Estimates for ideal, clean interfaces

Within estimated r2SCAN+rVV10, Be(0001) on O-ended PdCoO2(0001) (delafossite structure) (remark: this method has passed no lab check, and failed one on pairs that react) is found to have a separation work of 3.67 J m-2.